Estimates for ideal, clean interfaces

estimated r²SCAN+rVV10 run on orthorhombic Fe₃C (010) grown on CrSi2-type NbGe₂ (101̄0) finished: work of separation = 3.66 J/m²
estimated r²SCAN+rVV10 run on P6/mmm MgB2(0001) on R-3m NaHoS2(0001) (remark: this method failed a lab check: work of separation) finished: work of separation = 0.66 J/m²
estimated r²SCAN+rVV10 run on orthorhombic Ni₂Si (100) grown on trigonal CaMg₂N₂ (101̄1) (remark: this method failed a lab check: work of separation) finished: work of separation = 2.23 J/m²
estimated r²SCAN+rVV10 run on Pca21 ZrO2(210) on Pnma SrCO3(001) finished: work of separation = 1.41 J/m²